Estimated by a model fitted to DFT

Crystal & Functional & Remark & Ideal work of separation [J m-2] \\
\hline
Cu(110) grown on Cr$_{2}$O$_{3}$(01$\bar{1}$2) & estimated r²SCAN+rVV10 & this method failed a lab check: work of separation & 1.66 \\
I-42d CuGaTe2(110) on Pm-3m KZnF3(110) & estimated r²SCAN+rVV10 & - & 0.58 \\
R-3c NdAlO3(10-14) on F-43m CdSe(110) & estimated r²SCAN+rVV10 & - & 0.68 \\
Fm-3m K2SnCl6(110) on Fm-3m HoN(100) & estimated r²SCAN+rVV10 & - & 0.39 \\
P4/mbm YB4(110) on R-3m RbLuS2(0001) & estimated r²SCAN+rVV10 & this method failed a lab check: work of separation & 0.68 \\
HfN(100) grown on AgGaS$_{2}$(110) & estimated r²SCAN+rVV10 & this method failed a lab check: work of separation & 1.66 \\
P63/mmc PdTe(10-10) on R3m CsGeI3(11-20) & estimated r²SCAN+rVV10 & this method failed a lab check: work of separation & 0.3 \\
Fe$_{3}$O$_{4}$(110) grown on MgAg(110) & estimated r²SCAN+rVV10 & - & 1.72 \\
Mo(111) grown on AlP(100) & estimated r²SCAN+rVV10 & this method failed a lab check: work of separation & 3.59 \\
CuS$_{2}$(110) grown on Nb$_{4}$AlC$_{3}$(0001) & estimated r²SCAN+rVV10 & - & 4.33 \\
VNi$_{3}$(112) grown on LiC(101) & estimated r²SCAN+rVV10 & this method failed a lab check: work of separation & 1.85 \\
TaAs(001) grown on Ga$_{2}$Se$_{3}$(010) & estimated r²SCAN+rVV10 & this method failed a lab check: work of separation & 2.23 \\
Mo$_{3}$Ge(111) grown on AcH$_{2}$(111) & estimated r²SCAN+rVV10 & - & 2.68 \\
P-4m2 InGaSb2(001) [zincblende (100)] on P4/nmm BiOCl(001) & estimated r²SCAN+rVV10 & - & 0.3 \\
CoGe(100) grown on SnWO$_{4}$(010) & estimated r²SCAN+rVV10 & this method failed a lab check: work of separation & 1.08 \\
P63/mmc MoSe2(0001) on Pnma SrY2O4(100) & estimated r²SCAN+rVV10 & - & 0.4 \\
CuAlSe$_{2}$(110) grown on cubic PbTiO$_{3}$(110) & estimated r²SCAN+rVV10 & - & 1.63 \\
hexagonal C(0001) grown on hexagonal ZnS(0001)B & estimated r²SCAN+rVV10 & this method failed a lab check: work of separation & 0.24 \\
Al$_{3}$Sc(111) deposited on Ni$_{2}$B(112) & estimated r²SCAN+rVV10 & this method has passed no lab check, and failed one on pairs that react & 3.87 \\
Pb(111) deposited on RuO$_{2}$(101) & estimated r²SCAN+rVV10 & this method has passed no lab check, and failed one on pairs that react & 1.1 \\
ZrRu(100) grown on NbPd$_{3}$(001) & estimated r²SCAN+rVV10 & - & 4.87 \\
PrMg(110) grown on HfGe$_{2}$(010) & estimated r²SCAN+rVV10 & - & 2.52 \\
Ru(0001) deposited on layered boron nitride-structured BN(0001) & estimated r²SCAN+rVV10 & this method failed its lab check & 0.55 \\
Sr(10$\bar{1}$0) grown on CaCd$_{2}$Sb$_{2}$(01$\bar{1}$1) & estimated r²SCAN+rVV10 & this method failed a lab check: work of separation & 1.43 \\